# Estimates from a network trained on simulations for known or invented materials

When AgGe12Sn16As3 (space group P1) is calculated with ML-r²SCAN, the mass per unit volume is 5.55 g/cm³.

We ran ML-r²SCAN on Cu3AgAu4 (space group R3) and found that its mass per unit volume is 14.8 g/cm³.